Rough figures, taken from calculations and perturbed at random

## HfO2 (Pca21), Sr on Hf's site next to Zr on Hf's site
approximate DFT-HSE06 results
remark: the host may rearrange around Sr_Hf–Zr_Hf(+2); the host may rearrange around Sr_Hf–Zr_Hf(+1)
(+2/+1) defect level above the top of the valence band: 0.79 eV